Estimated by a model fitted to DFT

Hf0.5Zr0.5O2 in hafnia's polar orthorhombic form, with Hf and Zr in alternate (001) planes, Ta on Hf's site next to interstitial N by surrogate HSE06 (remark: shallow levels aren't counted) → energy of the +4/+3 transition above the valence band top 1.29 eV
α-quartz SiO2, C interstitial beside Zn in place of one Si atom by ML-predicted HSE06 (remark: shallow levels aren't counted) → transition level above valence band (-2/-4) 6.97 eV